Machine-learning estimates for possibly hypothetical materials:

Formula	Functional	Remark	Tensile modulus [GPa]
amorphous Ta39Ge27Te18Al16 oxide	ML-r2SCAN+rVV10	a learned potential made the glass	74
amorphous Hf57Al36B7 oxide	ML-r2SCAN+rVV10	a learned potential made the glass	149
amorphous Sr84Co11Al5 oxide	ML-r2SCAN+rVV10	a learned potential made the glass	55
Fe₄₈Co₂₁B₂₀Al₁₁ metallic glass	ML-r²SCAN	a learned potential made the glass; the modulus is about 15% above a fully relaxed glass's	172
amorphous In30Sn10Se60	ML-r2SCAN+rVV10	a learned potential made the glass	33
a-Ge₁₉As₈₁	ML-r2SCAN+rVV10	a learned potential made the glass	34
amorphous Si75Sr25 oxynitride with 57% N	ML-r2SCAN+rVV10	a learned potential made the glass	118
amorphous 92.6ZrO₂–5.3La₂O₃–2.1SiO₂ (mol%)	ML-r2SCAN+rVV10	a learned potential made the glass	131